Estimates, from a fitted model

Table. ML-estimated lattice thermal conductivity [W/(m K)].
lutetium strontium rhodium antimonide (LuSr0.87Rh0.13Sb), 1.62
ZnAg5SnSbS7, 0.418
Fe3Ge5Te4Se9, 1.66
PdSe1.07Te0.93, 3.15
Na2Cu6S6, 1.72
BeTe4GeAg2, 1.04
tantalum tungsten carbide (Ta0.1W0.9C), 70
Gd2P2AuO, 2.46
YGeTe3, 1.48
holmium copper nitride (HoCuN2), 8.1
ZnAg2GeTe4 (I-42m), 0.87
TiSeO, 3.83
Eu0.96Fe4P0.7164Sb11.2236, 1.66
Ca5Ga2Zn6 intermetallic, 2.35
YbEr3Mn3Nb3 intermetallic, 5.3
Si2Sb6Se5, 0.83
TiGeFe2, 25.5
Na2In2Sb2Se9, 0.78
barium lithium telluride (BaLi2Te2), 2.12
La4MgRh, 0.96
La0.1Gd0.9Pb1.91Pd0.72 intermetallic, 1.22
Ni0.99Sb2Au0.01, 4.70
CoSi0.9Ge0.1, 6.8
lead gallium telluride (PbGa4Te7), 0.93
YbCd2Bi2, 1.64
chromium iron antimonide (Cr0.6Fe0.4Sb2) (Pnnm), 2.66
RhGe0.21P2Te0.79, 8.6
TbAsSe4, 1.29
GeAs6SO16, 1.32
cerium chromium antimonide (CeCrSb3), 2.17
Cu3SiP7, 5.6
titanium zinc antimonide (Ti5ZnSb3) (P6_3/mcm), 4.71